Approximate values from a learned model for possibly hypothetical materials (not calculations)

With ML-r²SCAN+rVV10, we obtain for Th₃SiPON (space group R3m) an E_f of -2.00 eV/atom.
Calculations on Ba₂Li₄TiAs₄ (space group R3̄m) with ML-r²SCAN+rVV10 yield an E_f of -1.07 eV/atom.
With ML-r²SCAN+rVV10, we obtain for CsK3Cu2As2 (space group Pm) an E_f of -0.44 eV/atom.
With ML-DFT-r2SCAN, we obtain for NiMn₃Rh₄ (space group P3̄m1) an E_f of -0.30 eV/atom.